Predictions of a model fitted to DFT:

When the (001) face of calcium rhodium sulfide (CaRhS4) (space group P-1, no. 2) (from the bulk band edges) is calculated with ML-r²SCAN, the ionization potential is 5.4 eV.